Machine-learning estimates for real and hypothetical materials:

Task: estimate the ML-r2SCAN+rVV10 with HSE06 band edges result for an InSbS3(001)/Sb2Se3(100) stack.
Answer: valence band discontinuity ΔEv (positive if higher in the film) -0.9 eV

Q: What does ML-r2SCAN+rVV10 give for the (321) surface of La5SnTe4 (I4/m)?
A: The work function is 2.9 eV.

Q: What does ML-r2SCAN give for the Co–Cu antisite pair in CoCuIrPd (P-42m) (charge: 0)?
A: The defect formation energy E_form of a closely spaced antisite pair is 0.0 eV.

Q: What does ML-r2SCAN+rVV10 give for Mo(110) on Na2O(110) (antifluorite structure) (remark: this method failed a lab check)?
A: The work of separation is 1.6 J/m^2.

Q: What does ML-r2SCAN+rVV10 with HSE06 band edges give for BaO-ended cubic perovskite-structured BaTiO3(001) covered by AgMg(110)?
A: The Schottky barrier to the conduction band is 0.6 eV.

Task: estimate the ML-r2SCAN result for CsBa3Bi2As4C8 (C2/m).
Answer: ωp 2.8 eV

Q: What does ML-r2SCAN give for ScRh2In (P6_3/mmc)?
A: The elastic shear modulus is 35 GPa.

Q: What does ML-r2SCAN+rVV10 with HSE06 band edges give for P4/mmm BaNb4O6(001) on P-4m2 CdZnTe2(112) [zincblende (110)] (remark: this method failed a lab check)?
A: The Schottky barrier to the conduction band is 0.3 eV.

Task: estimate the ML-r2SCAN+rVV10 result for Ca5GeBr12 (C2/m).
Answer: effective hole mass 5 m_e

Q: What does ML-r2SCAN+rVV10 give for W(110) on InTaO4(010) (wolframite structure) (remark: this method failed a lab check)?
A: The work of separation is 2.2 J/m^2.

Task: estimate the ML-r2SCAN+rVV10 with HSE06 band edges result for scheelite-structured PbWO4(001) covered by Bi(0001).
Answer: Schottky barrier to the conduction band 1.1 eV

Task: estimate the ML-r2SCAN+rVV10 with HSE06 band edges result for K2NiF4-structured Sr2TiO4(001) covered by W(110).
Answer: Schottky barrier to the conduction band -0.2 eV

Q: What does ML-HSE06 with spin–orbit coupling give for the junction between InAs and In0.375Al0.625As (substrate: InAs0.3125P0.6875(001)) (remark: this method failed a lab check)?
A: The conduction band discontinuity ΔEc (positive if higher in the second layer) is 0.8 eV.

Q: What does ML-r2SCAN give for a single gallium impurity atom in wolfram (W) (Pm-3n)?
A: The impurity solution energy relative to its pure element is 0.5 eV.

Q: What does ML-r2SCAN give for Rb4B6Bi11 (F23) (temperature: 300)?
A: The Tr(κL)/3 of the isotopically pure material at 300 K (BTE, r2SCAN functional) is 0.25 W m⁻¹ K⁻¹.

Task: estimate the ML-r2SCAN result for a (100)-oriented surface of Y7Bi2PdF22 (Pbca) (from the bulk band edges).
Answer: VBM depth below vacuum 4.7 eV